- Sr6Ru5Fe in Immm, #71: ML-r2SCAN spectral width of the hyperbolic regime 0.002 eV
- HfZn7Ni7Sn8Ru7 in P-3m1, #164: ML-r2SCAN spectral width of the hyperbolic regime 0.000 eV
- Ti2MnGe in P4/mmm, #123: ML-r2SCAN spectral width of the hyperbolic regime 0.000 eV
- Ca9NbAl24Au12 in Immm, #71: ML-r2SCAN spectral width of the hyperbolic regime 0.000 eV